Surrogate-model predictions

ML-predicted r²SCAN+rVV10 predicts that a film of tetragonal LaOBr (001) on rhombohedral InSe (0001) has a work of interfacial separation of 0.17 J m⁻².

ML-predicted r²SCAN+rVV10 gives a film of tetragonal Si₃Ge (110) [diamond structure (100)] on rhombohedral NaHoS₂ (101̄4) a work of interfacial separation of 0.95 J m⁻².

ML-predicted r²SCAN+rVV10 gives Pm-3m Cu3Au(100) on P-1 Nb2Se9(001) (remark: this method failed a lab check: work of separation) a work of interfacial separation of 1.59 J m⁻².

ML-predicted r²SCAN+rVV10 gives a film of tetragonal MoSi₂ (001) on cubic AlP (111)B (remark: this method failed a lab check: work of separation) a work of interfacial separation of 1.55 J m⁻².

ML-predicted r²SCAN+rVV10 gives Fm-3m ScAs(100) on I4/mmm Cs2HgO2(101) (remark: this method failed a lab check: work of separation) a work of interfacial separation of 0.29 J m⁻².

ML-predicted r²SCAN+rVV10 gives a film of body-centered tetragonal In (001) on bcc Mo (111) a work of interfacial separation of 2.89 J m⁻².

ML-predicted r²SCAN+rVV10 predicts that a film of α-Th (110) on cubic InP (100) (remark: this method failed a lab check: work of separation) has a work of interfacial separation of 3.08 J m⁻².

ML-predicted r²SCAN+rVV10 predicts that a Fe (110) coating on scheelite-structured CaWO₄ (112) (remark: this method failed a lab check: a work of adhesion's change between two substrates) has a work of separation (WoS) of 1.09 J m⁻².

ML-predicted r²SCAN+rVV10 predicts that Pm-3m VRh3(110) on Pm-3m PbTiO3(110) (remark: this method failed a lab check: work of separation) has a work of interfacial separation of 2.96 J m⁻².

ML-predicted r²SCAN+rVV10 gives a film of orthorhombic CaAg (001) on tetragonal TiGa₃ (112) a work of interfacial separation of 1.76 J m⁻².

ML-predicted r²SCAN+rVV10 gives a film of tetragonal PtS (112) on rhombohedral MgPdF₆ (011̄2) a work of interfacial separation of 0.74 J m⁻².

ML-predicted r²SCAN+rVV10 predicts that C2/m Nb6C5(11-1) on P63/mmc Na3Sb(0001) (remark: this method failed a lab check: work of separation) has a work of interfacial separation of 1.24 J m⁻².

ML-predicted r²SCAN+rVV10 predicts that a film of cubic LaMg (110) on TaN (101̄0) [P6̄2m] has a work of interfacial separation of 3.25 J m⁻².

ML-predicted r²SCAN+rVV10 predicts that a film of perovskite GdScO₃ (001) on cubic Li₂S (110) has a work of interfacial separation of 1.34 J m⁻².

ML-predicted r²SCAN+rVV10 predicts that Be(0001) on LaAlO3(11−20) (rhombohedral perovskite structure) (remark: this method failed a lab check: a work of adhesion's change between two substrates) has a work of separation (WoS) of 1.26 J m⁻².

ML-predicted r²SCAN+rVV10 predicts that Ca(001) on Ta2Si(101) (CuAl2 structure) (remark: this method has passed no lab check, and failed one on pairs that react) has a work of separation (WoS) of 2 J m⁻².

ML-predicted r²SCAN+rVV10 predicts that a film of orthorhombic NiGe (001) on tetragonal Ba₂OTe (001) (remark: this method failed a lab check: work of separation) has a work of interfacial separation of 0.61 J m⁻².

ML-predicted r²SCAN+rVV10 gives a film of orthorhombic RuB₂ (100) on fcc Pd (100) a work of interfacial separation of 4.29 J m⁻².

ML-predicted r²SCAN+rVV10 gives Im-3m Na(110) on C2/c SrAl4O7(100) (remark: this method failed a lab check: work of separation) a work of interfacial separation of 0.67 J m⁻².

ML-predicted r²SCAN+rVV10 predicts that a film of fcc Pb (100) on rhombohedral GeTe (112̄0) (remark: this method failed a lab check: work of separation) has a work of interfacial separation of 0.59 J m⁻².

ML-predicted r²SCAN+rVV10 predicts that a film of orthorhombic Na₂PtO₂ (011) on tetragonal TlInSe₂ (100) has a work of interfacial separation of 0.44 J m⁻².

ML-predicted r²SCAN+rVV10 predicts that P63/mmc TiSe(10-10) on P2/c InNbO4(11-1) (remark: this method failed a lab check: work of separation) has a work of interfacial separation of 1.51 J m⁻².

ML-predicted r²SCAN+rVV10 predicts that Pm-3m HoTl(100) on Pm-3m MgAg(100) has a work of interfacial separation of 2.24 J m⁻².

ML-predicted r²SCAN+rVV10 predicts that Fm-3m CaS(100) on R-3m NaLuS2(10-14) has a work of interfacial separation of 1.22 J m⁻².

ML-predicted r²SCAN+rVV10 predicts that a film of α-Pt₂Si (100) on hexagonal WC (101̄0) has a work of interfacial separation of 3.46 J m⁻².

ML-predicted r²SCAN+rVV10 predicts that a film of orthorhombic LaRh (001) on tetragonal Ba₄As₂O (101) (remark: this method failed a lab check: work of separation) has a work of interfacial separation of 1.05 J m⁻².

ML-predicted r²SCAN+rVV10 predicts that a film of cubic LiCl (100) on monoclinic In₂Ge₂O₇ (010) has a work of interfacial separation of 1.01 J m⁻².

ML-predicted r²SCAN+rVV10 gives a film of CsCl-type YbIn (110) on cubic ScNiBi (110) (remark: this method failed a lab check: work of separation) a work of interfacial separation of 1.84 J m⁻².

ML-predicted r²SCAN+rVV10 gives a film of cubic ZnS (110) on tetragonal Cu₂ZnGeS₄ (110) a work of interfacial separation of 0.74 J m⁻².

ML-predicted r²SCAN+rVV10 gives a film of hexagonal Tc (0001) on hexagonal Pm (0001) a work of interfacial separation of 3.5 J m⁻².

ML-predicted r²SCAN+rVV10 predicts that Fd-3m LaMg2(111) on P-6m2 NbN(10-10) has a work of interfacial separation of 2.53 J m⁻².

ML-predicted r²SCAN+rVV10 predicts that a film of orthorhombic CaTi₂O₄ (001) on β′-TaRu (110) has a work of interfacial separation of 2.68 J m⁻².